Machine-learning estimates, not calculations

4H-silicon carbide, pair made of a platinum-on-carbon substitution and a germanium-on-silicon substitution; ML-estimated HSE (remark: shallow levels aren't counted); double acceptor level (2−/−) above E$_v$: 2.95 eV
theta-Al2O3 (C2/m), Hf on Al's site next to interstitial Cu; estimated HSE (remark: shallow levels aren't counted); double acceptor level (2−/−) above E$_v$: 6.39 eV